Rough figures, taken from calculations and perturbed at random.

Estimated conduction band offset (In0.1875Al0.4375Ga0.375As relative to In0.0625Al0.9375As) for the In0.0625Al0.9375As/In0.1875Al0.4375Ga0.375As heterojunction (substrate: GaAs(001)) (approximate HSE06 + spin-orbit coupling): about 0.1 eV.
The approximate r²SCAN+rVV10 with HSE06 band edges functional places the valence band offset (Sr3Sn2O7 relative to La2Si2O7) for La2Si2O7(001) (P21/c) covered by Sr3Sn2O7(100) (Cmcm) at about 1.1 eV.
Modelling the PdZn–diamond(111) interface (remark: this method failed its lab check) with approximate r²SCAN with HSE06 band edges, one finds that the p-SBH is about 0.80 eV.
The approximate HSE06 hybrid DFT result for the band offset shift (Al0.25Ga0.75N − GaN) of As in place of N at the interface of Al0.25Ga0.75N on GaN(0001) (2.85×10¹⁴ per cm²) is -0.22 eV.
The p-SBH for a Pd2Si(11-21) (P-62m)/ZnTe(110) (F-43m) stack (remark: this method failed a lab check: a barrier's change between two metals on one substrate), according to approximate r²SCAN+rVV10 with HSE06 band edges, is 0.96 eV.
Turning to the Si0.75Ge0.25/Si(001) heterostructure with an interfacial Ge or Si atom replaced by Al (1.69 x 10^14 cm^-2) (remark: the alloy is an ordered stand-in), the approximate r2SCAN meta-GGA energy on the substitutional site in the interior of Si relative to the main interface site amounts to about 0.18 eV.
Estimated energy at the top of the highest solute-atom jump for vacancy-assisted diffusion of substitutional Cd on Zn sites in ZnSe (F-43m, zinc-blende, doubly negative) (approximate r2SCAN meta-GGA): about 1.24 eV.
